The ML-estimated E_g of MgSe3 (P-421m) equals 2.20 eV.
Exercise 4. Use the fact that the ML-estimated bulk modulus of SnGaDy is 59 GPa.
Cr2(CO2)3 (R-3c) is characterized by a room-temperature ML-estimated lattice constant a of 8.18 Å.
Using Ca1.008Mg0.6888Zn0.2952Fe0.005Mn0.003C2F6? Its ML-estimated total thermal conductivity is 0.0144 W/(cm K).
Right, the ML-estimated volume modulus of Cl5CsFe2 is 19.3 GPa.
Likewise, CdZnSe2O2F12 possesses an ML-estimated volume per atom of 16.66 Å³.
Cu2Sn0.27Si0.73S3's ML-estimated band gap is 2.37 eV.
Example 2.3. Nd2H3Se3O10 has an ML-estimated atomic volume of 13.62 Å³.